Estimated by a model fitted to DFT

When the Mo₃B₂ (100)/ScPt (110) interface is calculated with ML-r2SCAN+rVV10, the work of separation is 3.55 J/m². When the HoMg (100)/Al (110) interface is calculated with ML-r2SCAN+rVV10, the work of separation is 2.5 J/m². When Au (001) on top of Mo-ended MoB₂ (0001) is calculated with ML-r2SCAN+rVV10 (remark: this method has passed no lab check, and failed one on pairs that react), the work of separation is 3.85 J/m². When the Ni₂Ge (001)/Ag (111) interface is calculated with ML-r2SCAN+rVV10, the work of separation is 2.61 J/m². We ran ML-r2SCAN+rVV10 on Ce (111) on top of OsO₂ (110) (remark: this method has passed no lab check, and failed one on pairs that react) and found that its work of separation is 4.92 J/m². When the ZrRh₃ (111)/InBi (102) interface is calculated with ML-r2SCAN+rVV10, the work of separation is 2.46 J/m². We ran ML-r2SCAN+rVV10 on the YCuO₂ (112̄0)/Ba₂SnO₄ (001) interface and found that its work of separation is 1.28 J/m². We ran ML-r2SCAN+rVV10 on the Ag (111)/Li₂PdO₂ (001) interface (remark: this method failed a lab check: work of separation) and found that its work of separation is 0.62 J/m². We ran ML-r2SCAN+rVV10 on Fm-3m Au(100) on P4/mbm YB4(110) and found that its work of separation is 3.02 J/m². We ran ML-r2SCAN+rVV10 on the VN (100)/Ni₂Si (001) interface and found that its work of separation is 2.24 J/m². We ran ML-r2SCAN+rVV10 on P-3m1 Ag2BaS2(0001) on P3121 Se(10-10) and found that its work of separation is 0.49 J/m². When P21/m Ta2Se3(10-1) on Pa-3 PdAs2(110) is calculated with ML-r2SCAN+rVV10, the work of separation is 0.61 J/m². When the CuSe₂ (101)/TaNi₂ (001) interface is calculated with ML-r2SCAN+rVV10, the work of separation is 3.23 J/m². We ran ML-r2SCAN+rVV10 on P213 CoSi(111) on P63/mmc Mg(10-10) and found that its work of separation is 2.75 J/m². We ran ML-r2SCAN+rVV10 on the Yb₃Si₅ (101̄1)/PdGa (110) interface and found that its work of separation is 2.47 J/m². We ran ML-r2SCAN+rVV10 on the PbTe (110)/CuInS₂ (110) interface and found that its work of separation is 0.6 J/m². When the Ti (101̄1)/Ba₃SnO (100) interface is calculated with ML-r2SCAN+rVV10, the work of separation is 1.98 J/m². When P6/mmm LaCu2(10-11) on Pm-3m SrTl(110) is calculated with ML-r2SCAN+rVV10, the work of separation is 1.49 J/m². We ran ML-r2SCAN+rVV10 on the NbAs (101)/CaPtO₃ (001) interface (remark: this method failed a lab check: work of separation) and found that its work of separation is 2.07 J/m². When I4/mcm CoSn2(101) on Fm-3m DyH2(110) is calculated with ML-r2SCAN+rVV10, the work of separation is 1.41 J/m². We ran ML-r2SCAN+rVV10 on the HgIn (011̄2)/Pd (111) interface and found that its work of separation is 3 J/m². We ran ML-r2SCAN+rVV10 on the Pt₃Te₄ (0001)/LaVO₄ (010) interface (remark: this method failed a lab check: work of separation) and found that its work of separation is 0.3 J/m². We ran ML-r2SCAN+rVV10 on P4/nmm LaCuOSe(101) on R-3m RbErS2(10-11) and found that its work of separation is 0.84 J/m². We ran ML-r2SCAN+rVV10 on the Co₂MnSi (111)/PtAl (111) interface and found that its work of separation is 4.55 J/m². When the Ti (0001)/cubic PbTiO₃ (100) interface is calculated with ML-r2SCAN+rVV10 (remark: this method failed a lab check: work of separation), the work of separation is 3.52 J/m². When the Ti₅Si₃ (101̄0)/InTaO₄ (110) interface is calculated with ML-r2SCAN+rVV10 (remark: this method failed a lab check: work of separation), the work of separation is 3.3 J/m². We ran ML-r2SCAN+rVV10 on Fm-3m Ni(111) on Fd-3m LuRh2(100) and found that its work of separation is 3.53 J/m². We ran ML-r2SCAN+rVV10 on Rh(001) on ZrC(110) (rock salt structure) (remark: this method has passed no lab check, and failed one on pairs that react) and found that its work of separation is 5.16 J/m². We ran ML-r2SCAN+rVV10 on the AuSn₄ (001)/BAs (111)A interface (remark: this method failed a lab check: work of separation) and found that its work of separation is 1.55 J/m². When the Sn (100)/Ni₂B (211) interface is calculated with ML-r2SCAN+rVV10, the work of separation is 2.48 J/m². We ran ML-r2SCAN+rVV10 on the MgPd (110)/HgCdTe₂ (001) [zincblende (100)] interface (remark: this method failed a lab check: work of separation) and found that its work of separation is 1.21 J/m². When the Ta₂N (101̄0)/TlCl (110) interface is calculated with ML-r2SCAN+rVV10 (remark: this method failed a lab check: work of separation), the work of separation is 1.45 J/m².